GaAs<sub>0.8125</sub>P<sub>0.1875</sub>/In<sub>0.9375</sub>Ga<sub>0.0625</sub>P, strained to GaAs (001); ML-HSE06 + spin-orbit coupling (remark: this method failed a lab check); hole barrier from the first layer into the second: 0.2 eV
GaAs<sub>0.4375</sub>Sb<sub>0.5625</sub>/Hg<sub>0.375</sub>Zn<sub>0.4375</sub>Cd<sub>0.1875</sub>S, strained to InP (001); ML-HSE06 + spin-orbit coupling (remark: this method failed a lab check); hole barrier from the first layer into the second: 1.3 eV
Al<sub>0.625</sub>Ga<sub>0.375</sub>P/AlP, strained to GaAs (001); ML-HSE06 + spin-orbit coupling (remark: this method failed a lab check); hole barrier from the first layer into the second: 0.2 eV
In0.5625Al0.1875Ga0.25As/Zn0.25Cd0.125Mg0.625Se on InP(001); ML-HSE06 + spin-orbit coupling (remark: this method failed a lab check); hole barrier from the first layer into the second: 1.3 eV
Zn<sub>0.0625</sub>Cd<sub>0.9375</sub>Se<sub>0.9375</sub>Te<sub>0.0625</sub>/Zn<sub>0.5</sub>Mg<sub>0.5</sub>Te, strained to InAs (001); ML-HSE06 + spin-orbit coupling (remark: this method failed a lab check); hole barrier from the first layer into the second: -0.4 eV
In<sub>0.1875</sub>Ga<sub>0.8125</sub>As<sub>0.0625</sub>Sb<sub>0.9375</sub>/In<sub>0.875</sub>Ga<sub>0.125</sub>As, strained to GaSb (001); ML-HSE06 + spin-orbit coupling (remark: this method failed a lab check); hole barrier from the first layer into the second: 0.6 eV
In<sub>0.75</sub>Al<sub>0.25</sub>As/AlP, strained to InP (001); ML-HSE06 + spin-orbit coupling (remark: this method failed a lab check); hole barrier from the first layer into the second: 0.6 eV
InAs/InAs<sub>0.1875</sub>P<sub>0.8125</sub>, strained to Al<sub>0.75</sub>Ga<sub>0.25</sub>Sb (110); ML-HSE06 + spin-orbit coupling (remark: this method failed a lab check); hole barrier from the first layer into the second: 0.2 eV
Si<sub>0.09375</sub>Ge<sub>0.90625</sub>/In<sub>0.75</sub>Al<sub>0.25</sub>As<sub>0.0625</sub>P<sub>0.9375</sub>, strained to Si<sub>0.25</sub>Ge<sub>0.75</sub> (001); ML-HSE06 + spin-orbit coupling (remark: this method failed a lab check); hole barrier from the first layer into the second: 0.9 eV
Si<sub>0.96875</sub>Sn<sub>0.03125</sub>/AlP, strained to GaAs (001); ML-HSE06 + spin-orbit coupling (remark: this method failed a lab check); hole barrier from the first layer into the second: 0.8 eV
In<sub>0.3125</sub>Ga<sub>0.6875</sub>As/GaAs<sub>0.875</sub>Sb<sub>0.125</sub>, strained to InP (110); ML-HSE06 + spin-orbit coupling (remark: this method failed a lab check); hole barrier from the first layer into the second: -0.2 eV
Mg<sub>0.0625</sub>Cd<sub>0.125</sub>Zn<sub>0.8125</sub>O/GaN, strained to GaN (10−10); ML-HSE06 + spin-orbit coupling (remark: this method failed a lab check); hole barrier from the first layer into the second: 0.1 eV
In<sub>0.875</sub>Al<sub>0.125</sub>P/GaAs<sub>0.1875</sub>P<sub>0.8125</sub>, strained to GaSb (001); ML-HSE06 + spin-orbit coupling (remark: this method failed a lab check); hole barrier from the first layer into the second: -0.5 eV
In<sub>0.5</sub>Al<sub>0.5</sub>As/In<sub>0.75</sub>Ga<sub>0.25</sub>As<sub>0.875</sub>P<sub>0.125</sub>, strained to In<sub>0.75</sub>Al<sub>0.25</sub>As (001); ML-HSE06 + spin-orbit coupling (remark: this method failed a lab check); hole barrier from the first layer into the second: -0.2 eV
GaP/GaSb, strained to GaAs (001); ML-HSE06 + spin-orbit coupling (remark: this method failed a lab check); hole barrier from the first layer into the second: -1.4 eV
InP<sub>0.75</sub>Sb<sub>0.25</sub>/Al<sub>0.0625</sub>Ga<sub>0.9375</sub>Sb, strained to InAs (001); ML-HSE06 + spin-orbit coupling (remark: this method failed a lab check); hole barrier from the first layer into the second: -0.5 eV
CdSe/AlAs on InP(001); ML-HSE06 + spin-orbit coupling (remark: this method failed a lab check); hole barrier from the first layer into the second: -0.4 eV
Ge/In<sub>0.125</sub>Al<sub>0.3125</sub>Ga<sub>0.5625</sub>P, strained to GaSb (001); ML-HSE06 + spin-orbit coupling (remark: this method failed a lab check); hole barrier from the first layer into the second: 0.8 eV
In0.875Al0.125As0.6875P0.3125/ZnSe0.8125Te0.1875 on ZnS0.5Se0.5(110); ML-HSE06 + spin-orbit coupling (remark: this method failed a lab check); hole barrier from the first layer into the second: 0.7 eV
GaAs0.875Sb0.125/Al0.5625Ga0.4375As0.6875P0.3125 on GaSb(110); ML-HSE06 + spin-orbit coupling (remark: this method failed a lab check); hole barrier from the first layer into the second: 0.4 eV
In<sub>0.5</sub>Ga<sub>0.5</sub>P/AlAs<sub>0.1875</sub>P<sub>0.8125</sub>, strained to In<sub>0.25</sub>Ga<sub>0.75</sub>As (001); ML-HSE06 + spin-orbit coupling (remark: this method failed a lab check); hole barrier from the first layer into the second: 0.3 eV
Ge/In<sub>0.5</sub>Al<sub>0.5</sub>P, strained to GaAs (001); ML-HSE06 + spin-orbit coupling (remark: this method failed a lab check); hole barrier from the first layer into the second: 1.3 eV
Ge/AlP, strained to Zn<sub>0.5625</sub>Mg<sub>0.4375</sub>Se (001); ML-HSE06 + spin-orbit coupling (remark: this method failed a lab check); hole barrier from the first layer into the second: 1.4 eV
Al<sub>0.8125</sub>Ga<sub>0.1875</sub>As/GaAs<sub>0.75</sub>Sb<sub>0.25</sub>, strained to GaAs (001); ML-HSE06 + spin-orbit coupling (remark: this method failed a lab check); hole barrier from the first layer into the second: -0.9 eV
Al<sub>0.5625</sub>Ga<sub>0.4375</sub>Sb/In<sub>0.25</sub>Ga<sub>0.75</sub>Sb, strained to GaSb (001); ML-HSE06 + spin-orbit coupling (remark: this method failed a lab check); hole barrier from the first layer into the second: -0.3 eV
In<sub>0.1875</sub>Al<sub>0.4375</sub>Ga<sub>0.375</sub>As/Al<sub>0.5</sub>Ga<sub>0.5</sub>As<sub>0.25</sub>Sb<sub>0.75</sub>, strained to In<sub>0.125</sub>Al<sub>0.875</sub>Sb (001); ML-HSE06 + spin-orbit coupling (remark: this method failed a lab check); hole barrier from the first layer into the second: -0.2 eV
Ge/Hg<sub>0.125</sub>Zn<sub>0.3125</sub>Mg<sub>0.5625</sub>S<sub>0.125</sub>Se<sub>0.875</sub>, strained to GaAs (110); ML-HSE06 + spin-orbit coupling (remark: this method failed a lab check); hole barrier from the first layer into the second: 1.8 eV
Ge/Al0.25Ga0.75As0.4375P0.5Sb0.0625 on Ge(110); ML-HSE06 + spin-orbit coupling (remark: this method failed a lab check); hole barrier from the first layer into the second: 0.8 eV
Al<sub>0.1875</sub>Ga<sub>0.8125</sub>As/In<sub>0.25</sub>Ga<sub>0.75</sub>As<sub>0.25</sub>P<sub>0.75</sub>, strained to In<sub>0.25</sub>Ga<sub>0.75</sub>As (001); ML-HSE06 + spin-orbit coupling (remark: this method failed a lab check); hole barrier from the first layer into the second: 0.1 eV
Al<sub>0.875</sub>Ga<sub>0.125</sub>N/In<sub>0.0625</sub>Ga<sub>0.9375</sub>N, strained to GaN (10−10); ML-HSE06 + spin-orbit coupling (remark: this method failed a lab check); hole barrier from the first layer into the second: -0.6 eV
InAs<sub>0.9375</sub>Sb<sub>0.0625</sub>/MgSe<sub>0.4375</sub>Te<sub>0.5625</sub>, strained to GaAs (001); ML-HSE06 + spin-orbit coupling (remark: this method failed a lab check); hole barrier from the first layer into the second: 1.0 eV
In<sub>0.1875</sub>Al<sub>0.0625</sub>Ga<sub>0.75</sub>As/In<sub>0.125</sub>Al<sub>0.75</sub>Ga<sub>0.125</sub>As, strained to GaAs<sub>0.6875</sub>P<sub>0.3125</sub> (001); ML-HSE06 + spin-orbit coupling (remark: this method failed a lab check); hole barrier from the first layer into the second: 0.4 eV